Compound & Functional & ΔEv (Ge relative to AlSb) [eV] \\
\hline
cubic Ge(100) on top of cubic AlSb(100), lattice match 2 & ML-r²SCAN+rVV10 with HSE06 band edges & 0.73 \\